tetragonal Fe₂B(101) on cubic CeO₂(111)
functional: ML-r²SCAN+rVV10 with HSE06 band edges
remark: this method failed a lab check
n-type barrier height: 0.8 eV

Ag1 Al1 Mg2 O4 [I4̄2m, no. 121], Ag antisite on the Mg site
functional: ML-HSE06 hybrid DFT
remark: further charges may be stable
transition level ε(0/-) measured from the VBM: 1.2 eV

monoclinic Ba₃P₁₄(010)/cubic Cs₂TeCl₆(110) junction
functional: ML-r²SCAN+rVV10 with HSE06 band edges
valence band offset Ev(Ba₃P₁₄) − Ev(Cs₂TeCl₆): 1.5 eV

rhodium containing dissolved lanthanum at 650 kelvin
functional: ML-r2SCAN meta-GGA
GB segregation free energy: -1.8 eV

CaSnBi [Cmcm]
functional: ML-r²SCAN+rVV10
Drude plasma energy ħΩ_p: 5.6 eV

bilayer LaTe2S
functional: ML-r²SCAN+rVV10
remark: this method failed a lab check
separation work: 0.38 J/m²

Bi1 Cs5 Mo4 O16 [C2/c, no. 15], N substituting for O, in the growth limit that most favours this defect
functional: ML-r²SCAN with HSE06 band edges
remark: further charges may be stable
defect formation energy with EF halfway between the VBM and CBM: 2.7 eV

melt-quenched amorphous (In₂O₃)₀.₆₅₈(Bi₂O₃)₀.₀₉₆(SnO₂)₀.₁₅₈(ZnO)₀.₀₈₈
functional: ML-r²SCAN+rVV10
remark: a learned potential made the glass
ρ: 7.0 g/cc

Mo2 O7 Sr1 [Ama2, no. 40], (100) face
functional: ML-r2SCAN meta-GGA
surface energy σ: 0.3 J/m²

Pmmn RuB2(100) on R3m MoS2(0001)
functional: ML-r²SCAN+rVV10 with HSE06 band edges
remark: this method failed a lab check
n-type barrier height: 0.5 eV

melt-quenched amorphous Ga₁₆Ge₁₈Te₆₆ (at.%)
functional: ML-r²SCAN+D3
remark: a learned potential made the glass
energy of formation: -0.1 eV/atom

amorphous As21Ge11Se46Te22
functional: ML-r²SCAN+rVV10
remark: a learned potential made the glass
elastic modulus (E): 16 GPa

Eu1 N3 Sc2 [P3̄m1, no. 164]
functional: ML-r2SCAN meta-GGA
isotopically pure average lattice thermal conductivity at 300 K (r2SCAN, BTE): 12 W/m·K

melt-quenched amorphous (TeO₂)₀.₇₅₈(La₂O₃)₀.₂₄₂
functional: ML-r²SCAN+rVV10
remark: a learned potential made the glass
formation energy E_f: -2.1 eV/atom

Cu3B2V2O9(HVO4)(OH)2 [Cc]
functional: ML-r2SCAN meta-GGA
shear modulus μ: 39 GPa

crystalline Hf₃WN₄ on amorphous Al₂O₃, with 7 interfacial O atoms per nm²
functional: ML-r2SCAN meta-GGA
remark: a learned potential made the glass
unrelaxed interfacial separation energy per unit area: 4.4 J/m²

cubic Ca(110)/cubic SrS(100) interface
functional: ML-r²SCAN+rVV10
remark: this method failed a lab check
interface separation energy: 0.5 J/m²

Al1 Co6 Cr1 Fe10 [C2/m, no. 12], (001) face
functional: ML-r2SCAN meta-GGA
work function φ: 4.3 eV

RhSb in contact with AlGaAs₂(001)
functional: ML-r2SCAN meta-GGA
interface energy: 0.9 J/m²

O47 Sc8 Te1 Tl24 [P1, no. 1]
functional: ML-HSE06 hybrid DFT
estimated band gap: 1.1 eV

NbV3S8 [Cm], Nb and V on each other's sites, charge: 0
functional: ML-r²SCAN+U
site-exchange energy for two neighboring atoms: -0.1 eV

monolayer WSSe (Se side down) on Ti2CCl2
functional: ML-r²SCAN+rVV10 with HSE06 band edges
remark: this method failed a lab check
n-type barrier height: 1.5 eV

CaY4Al5 [P4/mmm]
functional: ML-r2SCAN meta-GGA
estimated band gap: 0.0 eV

KSbO₃/Y₀.₅Bi₀.₅Al₀.₂₅Lu₀.₇₅O₃ heterojunction, coherently strained to (001)-oriented SrTiO₃
functional: an ML model of a dielectric-dependent hybrid + SOC
remark: this method failed a lab check
valence band offset Ev(KSbO₃) − Ev(Y₀.₅Bi₀.₅Al₀.₂₅Lu₀.₇₅O₃): -1.7 eV